At the ML-r2SCAN with HSE06 band edges level, Ag3Sb on ZnO (000-1) (remark: this method failed a lab check) shows a Schottky barrier to the conduction band of 0.85 eV.
At the ML-r2SCAN with HSE06 band edges level, Pd2Ge on AlGaN2 (000-1) (remark: this method failed a lab check) shows a Schottky barrier to the conduction band of 3.00 eV.
At the ML-r2SCAN with HSE06 band edges level, ScPd2Ga on β-Ga2O3 (010) (remark: this method failed a lab check) shows a Schottky barrier to the conduction band of 0.17 eV.
At the ML-r2SCAN with HSE06 band edges level, IrSn2 on InAlAs2(001) (remark: this method failed a lab check) shows a Schottky barrier to the conduction band of 0.64 eV.
At the ML-r2SCAN with HSE06 band edges level, PtTe on Ge (110) (remark: this method failed a lab check) shows a Schottky barrier to the conduction band of 0.69 eV.
According to ML-r2SCAN with HSE06 band edges, MgIn on InP (001) (remark: this method failed a lab check) has a Schottky barrier to the conduction band of 0.16 eV.
At the ML-r2SCAN with HSE06 band edges level, GdB2 on SiGe (110) (remark: this method failed a lab check; 4f levels left out) shows a Schottky barrier to the conduction band of 0.67 eV.
According to ML-r2SCAN with HSE06 band edges, TiSb2 on BAs(001) (remark: this method failed a lab check) has a Schottky barrier to the conduction band of 1.13 eV.
According to ML-r2SCAN with HSE06 band edges, PdTe on Ga2AsP(001) (remark: this method failed a lab check) has a Schottky barrier to the conduction band of 1.31 eV.
According to ML-r2SCAN with HSE06 band edges, ZrB2 on GaN (10-10) (remark: this method failed a lab check) has a Schottky barrier to the conduction band of 0.86 eV.
At the ML-r2SCAN with HSE06 band edges level, IrTe2 on AlP(001) (remark: this method failed a lab check) shows a Schottky barrier to the conduction band of 0.85 eV.
According to ML-r2SCAN with HSE06 band edges, PtAl2 on InP (001) (remark: this method failed a lab check) has a Schottky barrier to the conduction band of 0.40 eV.
At the ML-r2SCAN with HSE06 band edges level, Zr2Cu on AlN (000-1) (remark: this method failed a lab check) shows a Schottky barrier to the conduction band of 1.18 eV.
At the ML-r2SCAN with HSE06 band edges level, Ta3B4 on AlGaN2(0001) (remark: this method failed a lab check) shows a Schottky barrier to the conduction band of 2.27 eV.
According to ML-r2SCAN with HSE06 band edges, MgAg on H-terminated diamond(111) (remark: this method failed a lab check) has a Schottky barrier to the conduction band of 4.55 eV.
At the ML-r2SCAN with HSE06 band edges level, PtSn4 on AlN (0001) (remark: this method failed a lab check) shows a Schottky barrier to the conduction band of 2.49 eV.